# Estimates from a network trained on simulations for real and hypothetical materials (not first-principles results)

The (110) surface of AuInAl (F-43m) was studied in ML-DFT (r2SCAN), where its specific surface energy equals 1.0 J m-2. Within ML-r²SCAN+rVV10, the (021) surface plane of SeOF$_2$ (seleninyl fluoride) (Pca2$_1$) is found to have a specific surface energy of 0.2 J m-2.